# Approximate values from a learned model

With ML-r2SCAN+rVV10 with HSE06 band edges, we obtain for NdPt₂ (110) [Fd-3m] on a TiO₂ (101) [I4₁/amd] substrate (remark: this method failed a lab check; 4f levels left out) an electron barrier of 0.09 eV.
With ML-r2SCAN+rVV10 with HSE06 band edges, we obtain for FeNi₃ (110) [Pm-3m] on a CaF₂ (111) [Fm-3m] substrate (remark: this method failed a lab check) an electron barrier of 3.04 eV.
With ML-r2SCAN+rVV10 with HSE06 band edges, we obtain for CrB (010) [Cmcm] on a BeSiN₂ (100) [Pna2₁] substrate (remark: this method failed a lab check) an electron barrier of 3.48 eV.
With ML-r2SCAN+rVV10 with HSE06 band edges, we obtain for Na (110) [Im-3m] on an ErNiSb (110) [F-43m] substrate (remark: this method failed a lab check; 4f levels left out) an electron barrier of 0.25 eV.
Calculations on IrGe₄ (10-11) [P3₁21] on a MgO (100) [Fm-3m] substrate with ML-r2SCAN+rVV10 with HSE06 band edges (remark: this method failed a lab check) yield an electron barrier of 3.32 eV.
Calculations on R-3m PdCoO2(01-15) on F-43m ZnS(111)B, fit 3 with ML-r2SCAN+rVV10 with HSE06 band edges (remark: this method failed a lab check) yield an electron barrier of 1.63 eV.
With ML-r2SCAN+rVV10 with HSE06 band edges, we obtain for I4/mcm W2B(001) on P21/c Ca3WO6(001) (remark: this method failed a lab check) an electron barrier of 0.71 eV.
Calculations on Cd (10-10) [P6₃/mmc] on a SrTiO₃ (110) [Pm-3m] substrate with ML-r2SCAN+rVV10 with HSE06 band edges (remark: this method failed a lab check) yield an electron barrier of 0.14 eV.
With ML-r2SCAN+rVV10 with HSE06 band edges, we obtain for Pt (100) [Fm-3m] on a K₂S (110) [Fm-3m] substrate, fit 3 (remark: this method failed a lab check) an electron barrier of 0.85 eV.
Calculations on Fm-3m Au(111) on Pnma NdBO3(100) with ML-r2SCAN+rVV10 with HSE06 band edges (remark: this method failed a lab check; 4f levels left out) yield an electron barrier of 3.75 eV.
With ML-r2SCAN+rVV10 with HSE06 band edges, we obtain for Pnma Ni2Si(100) on Pnma GeS(100) (remark: this method failed a lab check) an electron barrier of 0.81 eV.
With ML-r2SCAN+rVV10 with HSE06 band edges, we obtain for TaAs₂ (20-1) [C2/m] on a BaCu₂O₂ (001) [I4₁/amd] substrate, fit 2 (remark: this method failed a lab check) an electron barrier of 1.39 eV.
With ML-r2SCAN+rVV10 with HSE06 band edges, we obtain for TiN (100) [Fm-3m] on a K₃OI (100) [Pm-3m] substrate (remark: this method failed a lab check) an electron barrier of -0.18 eV.
Calculations on Pd₂₀Te₇ (10-11) [R-3] on an AlN (11-20) [P6₃mc] substrate, fit 2 with ML-r2SCAN+rVV10 with HSE06 band edges (remark: this method failed a lab check) yield an electron barrier of 3.24 eV.
With ML-r2SCAN+rVV10 with HSE06 band edges, we obtain for NbN (10-10) [P-6m2] on a ZnIn₂Te₄ (100) [I-4] substrate (remark: this method failed a lab check) an electron barrier of 0.83 eV.
With ML-r2SCAN+rVV10 with HSE06 band edges, we obtain for Mo (100) [Im-3m] on a CaB₂O₄ (001) [Pbcn] substrate (remark: this method failed a lab check) an electron barrier of 2.28 eV.
Calculations on TiSe₂ (0001) [P-3m1] on a B₂O₃ (01-11) [P3₁21] substrate with ML-r2SCAN+rVV10 with HSE06 band edges (remark: this method failed a lab check) yield an electron barrier of 4.21 eV.
With ML-r2SCAN+rVV10 with HSE06 band edges, we obtain for R-3m Ti8C5(01-12) on C2/c SrGa4O7(100) (remark: this method failed a lab check) an electron barrier of 0.43 eV.
With ML-r2SCAN+rVV10 with HSE06 band edges, we obtain for Hf₅Si₃ (10-10) [P6₃/mcm] on a PrScO₃ (101) [Pnma] substrate (remark: this method failed a lab check; 4f levels left out) an electron barrier of 1.54 eV.
With ML-r2SCAN+rVV10 with HSE06 band edges, we obtain for P41212 Ti5Si4(001) on R3c LiTaO3(11-20) (remark: this method failed a lab check) an electron barrier of 0.84 eV.
Calculations on Ti (0001) [P6₃/mmc] on a BAs (110) [F-43m] substrate with ML-r2SCAN+rVV10 with HSE06 band edges (remark: this method failed a lab check) yield an electron barrier of 1.08 eV.
With ML-r2SCAN+rVV10 with HSE06 band edges, we obtain for Ni₃S₂ (01-12) [R32] on an InSb (100) [F-43m] substrate (remark: this method failed a lab check) an electron barrier of 0.00 eV.
With ML-r2SCAN+rVV10 with HSE06 band edges, we obtain for Mn₃Ga (001) [I4/mmm] on a MgO (100) [Fm-3m] substrate (remark: this method failed a lab check) an electron barrier of 2.70 eV.
With ML-r2SCAN+rVV10 with HSE06 band edges, we obtain for Pt₂B (0001) [P6₃/mmc] on an AlInP₂ (100) [P-4m2] [zincblende (110)] substrate (remark: this method failed a lab check) an electron barrier of 1.05 eV.